| Crystal | Symmetry | System | Functional | Remark | Result |
|---|---|---|---|---|---|
| scandium tantalate | #36 | tantalum interstitial | ML-r2SCAN with HSE06 band edges | further charges may be stable | (0/1+) defect level above the top of the valence band 4.35 eV |
| Pd(001) on LiCl(001) (rock salt structure) | - | - | ML-r2SCAN+rVV10 with HSE06 band edges | - | n-SBH 4.10 eV |
| PdBi2 contact to 1L antimony telluride | - | - | ML-r2SCAN+rVV10 with HSE06 band edges | this method failed a lab check | n-SBH -0.26 eV |
| amorphous SiO2/HfO2 with an oxide layer of 75% Ag and 25% Lu | - | - | ML-r²SCAN | a learned potential made the glass; this method failed a lab check; the HfO2 is largely crystalline | Vth change -0.870 V |
| SmAg2Zn3 | P6/mmm | (11-21) surface | ML-r²SCAN | - | work function 3.84 eV |
| As58Ge22Te20 glass | - | - | ML-r2SCAN+rVV10 | a learned potential made the glass | E-modulus 31.0 GPa |
| AlSF | #187 | - | ML-r²SCAN | - | shear modulus G 45.6 GPa |
| barium nickel aluminum nitride (Ba2NiAlN3) | #61 | nitrogen interstitial | ML-r2SCAN with HSE06 band edges | further charges may be stable | (1−/0) defect level above the top of the valence band 1.36 eV |
| CdZn4O5 | I-4m2 | Cl on O's site, in the growth that favours it most | ML-r2SCAN with HSE06 band edges | further charges may be stable | midgap formation energy -0.25 eV |
| HfO2-Al2O3-La2O3 glass (molar ratio 63.9:23.8:12.2) | - | - | ML-r2SCAN with HSE06's shift | a learned potential made the glass; this method failed a lab check | estimated Tauc gap 5.71 eV |
| AlGaAs2(100) [P-4m2] [zincblende (110)]/zinc oxide (0001)A [P63mc] | - | - | ML-r2SCAN+rVV10 | this method failed a lab check | work of separation per unit area 1.83 J/m2 |
| Hg0.3125Mg0.6875S/GaAs0.625P0.375 on GaAs(110) | - | - | ML-HSE06 with spin–orbit coupling | this method failed a lab check | CBO (GaAs0.625P0.375 − Hg0.3125Mg0.6875S) 0.44 eV |
| amorphous As75Mg25 oxynitride with 30% N | - | - | ML-r²SCAN | a learned potential made the glass | E_form -1.60 eV/atom |
| Al2CO5 | Cmc21 | - | ML-r²SCAN | - | static dielectric constant ε0 5.85 |
| In0.5625Ga0.4375As0.125P0.875–Al0.875In0.125P heterointerface (substrate: GaAs(001)) | - | - | ML-HSE06 with spin–orbit coupling | this method failed a lab check | VBO (In0.5625Ga0.4375As0.125P0.875 − In0.125Al0.875P) 0.49 eV |
| indium bismuth oxide (InBiO3) | #155 | - | ML-HSE | - | static dielectric constant ε0 27.9 |